# Values estimated by a neural network for known or invented materials (not first-principles results)

Cr$_{7}$CdAuSe$_{3}$S$_{9}$ (Cc)
functional: ML-r²SCAN and PBEsol+U
static relative permittivity: 16.5

Na$_{2}$TiN$_{2}$ (C2/m)
functional: ML-r²SCAN
static relative permittivity: 11.7